# Machine-learning estimates

Calculations on a CrFe13(100) slab (C2/m) with ML-r²SCAN yield a work function φ of 3.94 eV.

With ML-r²SCAN, we obtain for a HfPd2Pt2ReSiTi(11-20) slab (R3m) a work function φ of 4.53 eV.